trigonal Cs₂SeS (No. 156) by ML-r2SCAN and r2SCAN+rVV10 -> static dielectric constant ε_0 5.84
triclinic SmCuW₂O₈ (No. 2) by ML-r²SCAN -> static dielectric constant ε_0 15.8
monoclinic YBr₃ (No. 12) by ML-r2SCAN and r2SCAN+rVV10 -> static dielectric constant ε_0 5.85
monoclinic Ni₂ZrMoO₆ (No. 14) by ML-r2SCAN+U and HSE06 -> static dielectric constant ε_0 26.5
triclinic In₂TiSe₅ (No. 2) by ML-r2SCAN and r2SCAN+rVV10 -> static dielectric constant ε_0 33.1
trigonal K₂Cd₂Si₂O₇ (No. 162) by ML-HSE -> static dielectric constant ε_0 9.3
monoclinic Pb₄HfMo₃O₁₅ (No. 4) by ML-r2SCAN+U, with HSE06's ε∞ -> static dielectric constant ε_0 31.0
monoclinic MgCaTe₂ (No. 8) by ML-r2SCAN and r2SCAN+rVV10 -> static dielectric constant ε_0 9.7
SrLa2Al2S7 (Pbam) by ML-r²SCAN -> static dielectric constant ε_0 17.2
AcZrTaO6 (P21/c) by ML-PBE0 -> static dielectric constant ε_0 22.1
monoclinic RbAgZrTe₂S (No. 12) by ML-r2SCAN+rVV10 and PBEsol+U -> static dielectric constant ε_0 21.9
monoclinic Sr₃Mg₂InPN₆ (No. 12) by ML-r²SCAN -> static dielectric constant ε_0 17.2
monoclinic Al₂GeTe₂ (No. 11) by ML-HSEsol -> static dielectric constant ε_0 9.6
monoclinic CoGa₂F₉ (No. 12) by ML-r2SCAN+U and HSE06 -> static dielectric constant ε_0 7.0
SmIn2TiNbO9 (P21) by ML-HSEsol -> static dielectric constant ε_0 39.0
triclinic CdSc₂S₄O₁₆ (No. 2) by ML-r2SCAN and r2SCAN+rVV10 -> static dielectric constant ε_0 7.8
monoclinic CsRbAg₂HfTe₄ (No. 3) by ML-r2SCAN and r2SCAN+rVV10 -> static dielectric constant ε_0 8.5
triclinic K₅VSi₄Ge₄RhO₂₀ (No. 1) by ML-PBEsol+U -> static dielectric constant ε_0 7.1
orthorhombic Ge₂B₂O₇ (No. 62) by ML-r²SCAN -> static dielectric constant ε_0 6.20
trigonal Pd₂InF₇ (No. 147) by ML-r²SCAN -> static dielectric constant ε_0 6.26
monoclinic In₃AsO₇ (No. 4) by ML-r²SCAN -> static dielectric constant ε_0 18.3
BaGe(AsO4)2 (C2/m) by ML-r2SCAN0 -> static dielectric constant ε_0 9.6
rhombohedral KNbSe₃ (No. 148) by ML-r2SCANh -> static dielectric constant ε_0 20.8
orthorhombic K₃NbO₂S₂ (No. 42) by ML-r²SCAN -> static dielectric constant ε_0 7.1